Estimates for ideal, clean interfaces

Crystal, Method, Remark, Work of separation [J m⁻²]
Sc2O2S(0001) on SrGa2Te4(010), ML-r²SCAN+rVV10, -, 0.3
NbGe2(0001) on RuAl(110), ML-r²SCAN+rVV10, -, 4.2
Ta-terminated TaN(0001) (tungsten carbide structure) covered by NiAl(110), ML-r²SCAN+rVV10, "this method has passed no lab check, and failed one on pairs that react", 4.7
Im-3m Ta(110) on P6/mmm LaZn5(0001), ML-r²SCAN+rVV10, -, 3.7
R-3m Sb2Te3(0001) on P21/m PbTi3O7(001), ML-r²SCAN+rVV10, -, 0.3
ScSe(100) on Na(110), ML-r²SCAN+rVV10, -, 0.5
tetragonal BaTiO3(110) on TlI(111), ML-r²SCAN+rVV10, -, 0.5
HfTe5(021) on Ta3N5(001), ML-r²SCAN+rVV10, this method failed a lab check: work of separation, 0.6
RbH(110) on Pb2ZrTiO6(100) [perovskite (110)], ML-r²SCAN+rVV10, -, 1
Ti3AlC(100) on ZnTe(110), ML-r²SCAN+rVV10, this method failed a lab check: work of separation, 1.5
CsAu(110) on tetragonal GeO2(100), ML-r²SCAN+rVV10, -, 0.6
CdP2(010) on In4Sn3O12(001), ML-r²SCAN+rVV10, -, 0.9